# Neural-network predictions

When interstitial C in Gd4MnGeO9 (P4/m) is calculated with an ML model of the study of a defect (r2SCAN, against HSE06's band edges) (remark: further charges may be stable), the defect's formation energy in mid-gap, under the growth that favours it is 4.65 eV.